Machine-learning estimates, not calculations

hexagonal Ru(0001)/body-centered cubic K(111) by surrogate r2SCAN+rVV10 → work of separation 1.3 J/m²
B32 LiGa(111)/hexagonal Zr5Al3C(0001) by surrogate r2SCAN+rVV10 → work of separation 1.74 J/m²
trigonal Sc2C(0001)/tetragonal K2MgH4(001) by surrogate r2SCAN+rVV10 (remark: this method failed a lab check: work of separation) → work of separation 0.42 J/m²
Pt3Sn(111) in contact with SnO2(110) by surrogate r2SCAN+rVV10 (remark: this method failed a lab check: a work of adhesion's change between two substrates) → work of separation 1.39 J/m²
I4/mmm In(110) on I-4 Ni3P(101) by surrogate r2SCAN+rVV10 → work of separation 2.37 J/m²
tetragonal CdSnAs2(110)/tetragonal Cu2ZnSiTe4(110) by surrogate r2SCAN+rVV10 → work of separation 0.74 J/m²
orthorhombic LaLuO3(100)/orthorhombic CaSnO3(010) by surrogate r2SCAN+rVV10 → work of separation 1.65 J/m²
face-centered cubic Au(100)/rhombohedral RbLaS2(10-14) by surrogate r2SCAN+rVV10 (remark: this method failed a lab check: work of separation) → work of separation 0.93 J/m²
Pnma PdSi(011) on P63/mmc WB2(0001) by surrogate r2SCAN+rVV10 → work of separation 4 J/m²
face-centered cubic Pd(111)/orthorhombic V3B4(001) by surrogate r2SCAN+rVV10 → work of separation 4.8 J/m²
tetragonal Hf2Ge(112)/cubic PbF2(111) by surrogate r2SCAN+rVV10 (remark: this method failed a lab check: work of separation) → work of separation 1.86 J/m²
P63/mmc CuS(0001) on R-3c Ga2O3(0001) by surrogate r2SCAN+rVV10 (remark: this method failed a lab check: work of separation) → work of separation 0.98 J/m²
orthorhombic GdAlO3(001)/cubic GaSb(110) by surrogate r2SCAN+rVV10 → work of separation 0.65 J/m²
hexagonal TaB2(10-11)/cubic HfO2(111) by surrogate r2SCAN+rVV10 (remark: this method failed a lab check: work of separation) → work of separation 0.99 J/m²
P4/nmm BaHCl(001) on P-3m1 SnS2(0001) by surrogate r2SCAN+rVV10 → work of separation 0.29 J/m²
RuAl(110) in contact with ZnTiO3(0001) by surrogate r2SCAN+rVV10 (remark: this method failed a lab check: a work of adhesion's change between two substrates) → work of separation 1.28 J/m²
Pt3Sn(111) on W-ended WC(0001) (tungsten carbide structure) by surrogate r2SCAN+rVV10 (remark: this method has passed no lab check, and failed one on pairs that react) → work of separation 4.8 J/m²
I4/mcm TiSb2(112) on P-3m1 PtTe2(0001) by surrogate r2SCAN+rVV10 → work of separation 0.72 J/m²
tetragonal RbN3(001)/B3 AlSb(110) by surrogate r2SCAN+rVV10 → work of separation 0.7 J/m²
tetragonal CuInS2(110)/cubic KMgF3(110) by surrogate r2SCAN+rVV10 → work of separation 0.82 J/m²
hexagonal Be(0001)/trigonal Ta2C(10-10) by surrogate r2SCAN+rVV10 → work of separation 4.52 J/m²
Fm-3m Co2FeSi(111) on Pm-3m Ti3InN(111) by surrogate r2SCAN+rVV10 → work of separation 4.5 J/m²
P63/mcm Zr5Ge3(10-10) on P2/c ScTaO4(010) by surrogate r2SCAN+rVV10 (remark: this method failed a lab check: work of separation) → work of separation 1.82 J/m²
Ta(110) in contact with VN(110) by surrogate r2SCAN+rVV10 (remark: this method has passed no lab check, and failed one on pairs that react) → work of separation 4.71 J/m²